Machine-learning estimates, not calculations

- Re(0001) on Cu2O(111) (cuprite structure): ML-estimated r²SCAN+rVV10 (remark: this method failed a lab check: a work of adhesion's change between two substrates) work of separation (WoS) 2.9 J/m2
- P21/c Sr2B2O5(001) on Pnma YCrO3(100): ML-estimated r²SCAN+rVV10 work of interfacial separation 1.5 J/m2
- Rh(111)–Mo₂N(001) interface: ML-estimated r²SCAN+rVV10 (remark: this method has passed no lab check, and failed one on pairs that react) work of separation (WoS) 4.1 J/m2
- film of trigonal CaZn₂P₂(0001) on trigonal SrMg₂N₂(101̄1): ML-estimated r²SCAN+rVV10 work of interfacial separation 1.1 J/m2
- film of hexagonal TiB₂(101̄1) on orthorhombic ScAlN₂(010) [wurtzite (10-10)]: ML-estimated r²SCAN+rVV10 (remark: this method failed a lab check: work of separation) work of interfacial separation 2.4 J/m2
- Pd(001)–Li₃PO₄(110) interface: ML-estimated r²SCAN+rVV10 (remark: this method failed a lab check: a work of adhesion's change between two substrates) work of separation (WoS) 0.6 J/m2
- film of NaTl-type LiGa(111) on tetragonal Mn₂Au(103): ML-estimated r²SCAN+rVV10 work of interfacial separation 1.6 J/m2
- film of cubic NiMnSb(111) on hexagonal Hf₅Ge₃(0001): ML-estimated r²SCAN+rVV10 work of interfacial separation 3.3 J/m2
- film of marcasite-type CuSe₂(001) on hexagonal ZnO(101̄0): ML-estimated r²SCAN+rVV10 (remark: this method failed a lab check: work of separation) work of interfacial separation 0.8 J/m2
- P-6m2 MoC(10-10) on Pm-3m Po(100): ML-estimated r²SCAN+rVV10 work of interfacial separation 1.1 J/m2
- Fd-3m TiW(100) [bcc (100)] on P4mm PbTiO3(100): ML-estimated r²SCAN+rVV10 (remark: this method failed a lab check: work of separation) work of interfacial separation 2.8 J/m2
- film of tetragonal Nb₅Se₄(110) on fcc Ag(100): ML-estimated r²SCAN+rVV10 work of interfacial separation 1.2 J/m2
- Fm-3m LaH2(111) on Pm-3m TbHg(110): ML-estimated r²SCAN+rVV10 work of interfacial separation 1.6 J/m2
- film of cubic YZn(110) on cubic AlAs(110): ML-estimated r²SCAN+rVV10 (remark: this method failed a lab check: work of separation) work of interfacial separation 1.8 J/m2
- film of C49 ZrSi₂(001) on orthorhombic Li₂PdO₂(001): ML-estimated r²SCAN+rVV10 (remark: this method failed a lab check: work of separation) work of interfacial separation 1 J/m2
- film of hexagonal Cr₂AlC(0001) on tetragonal Bi₂O₂Se(103): ML-estimated r²SCAN+rVV10 (remark: this method failed a lab check: work of separation) work of interfacial separation 2.6 J/m2